compound  space group  system  theory  remark  result
VRh5Al4  P4/mmm  -  ML-r2SCAN  -  plasma frequency 3.5 eV
K3AsS3  P213  P_{S} center, at the chemical potential limit most favorable to the defect  ML-r2SCAN+rVV10 with HSE06 band edges  further charges may be stable  formation energy with Fermi level in mid gap 2.3 eV
amorphous Sb45Ta38Sc17 oxynitride with 30% N  -  -  ML-r2SCAN  a learned potential made the glass  formation energy -1.9 eV/atom
interface of PbTiO3 with KSbO3, coherently strained to (001)-oriented SrTiO3  -  -  an ML model of a dielectric-dependent hybrid + SOC  this method failed a lab check  hole barrier from the first layer into the second 1.5 eV
amorphous cobalt-zirconium-aluminum-boron (38 at.% Co, 27 at.% Zr, 21 at.% Al and 14 at.% B)  -  -  ML-r2SCAN  a learned potential made the glass  formation energy -0.3 eV/atom
amorphous Si26.2Al12.9O39.6N21.3  -  -  ML-r2SCAN+rVV10  a learned potential made the glass  density 2.8 g/cm³
PdBi2/monolayer GaTe junction  -  -  ML-r2SCAN+rVV10  -  unrelaxed work of separation 0.3 J/m²
CuV3O8  Cm  -  ML-PBEsol+U  without LO-TO splitting  highest zone-center phonon frequency 992 cm⁻¹
amorphous Sn-Ga-Zn-Al-O (cation ratio Sn:Ga:Zn:Al = 29:27:25:19)  -  -  ML-r2SCAN+rVV10  a learned potential made the glass  formation energy -2.1 eV/atom
YAgThTe4  P31m  Te on Th's site, in the growth that favours it most  ML-r2SCAN with HSE06 band edges  further charges may be stable  formation energy with Fermi level in mid gap 1.5 eV
amorphous La94Mg6 oxynitride with 39% N  -  -  ML-r2SCAN with HSE06's shift  a learned potential made the glass; this method failed a lab check  predicted Tauc gap 2.7 eV
fcc Cd  -  isolated In solute atom  ML-r2SCAN  -  heat of solution from its element 0.1 eV
Ba6YAl(BO3)6  R-3  -  ML-HSE06  -  formation energy -3.0 eV per atom
Ca3Mg8P2O16  C2/m  -  ML-r2SCAN  -  hole mass 5 m_e
RbLuCoO3  Cmcm  -  ML-r2SCAN+U  -  bulk modulus 66 GPa
MgAl2Se4  R-3m  Li_{Mg} center  ML-DD-RSH-CAM  further charges may be stable  transition level above valence band (+1/0) 0.2 eV
NbON  P21/c  Co on Nb's site  ML-HSE06  further charges may be stable  transition level above valence band (+1/0) 0.3 eV
Y3ZrO6  R-3  (21-34) surface plane  ML-r2SCAN  -  surface energy 1.1 J/m²
C15H20N2O3  Cc  -  ML-r2SCAN  without LO-TO splitting  highest zone-center phonon frequency 3226 cm⁻¹
Zr8Fe2Si7Ni14Rh  Pmmm  -  ML-r2SCAN  -  predicted band gap 0.0 eV
AcSiS3  P21/c  Ni_{i} center  an ML model of the study of a defect (r2SCAN+rVV10, against HSE06's band edges)  further charges may be stable  defect's formation energy in mid-gap, under the growth that favours it 1.3 eV
Bi5FeTi3O15  P21  -  ML-r2SCAN+U and HSE06  -  static dielectric constant 57
amorphous (Ge0.59Hf0.41)O2  -  -  ML-r2SCAN with HSE06's shift  a learned potential made the glass; this method failed a lab check  predicted Tauc gap 5.0 eV
Co(0001)/Ti-terminated TiB2(0001) (aluminium diboride type) stack  -  -  ML-r2SCAN+rVV10  this method failed a lab check  work of separation 5.2 J/m²